Task: estimate the ML-DD-RSH-CAM result for an Ag-on-P antisite (Ag_{P}) in rhombohedral Ag2Cd3P10 (space group R3m, rhombohedral) (remark: further charges may be stable).
Answer: transition level ε(+/0) measured from the VBM 0.37 eV